Estimated by a model fitted to DFT

Within ML-predicted r2SCAN+rVV10, Cu₁₅Si₄ (100) deposited on OsSb₂ (101) (remark: this method failed a lab check: work of separation) is found to have a work of separation of 2.3 J/m².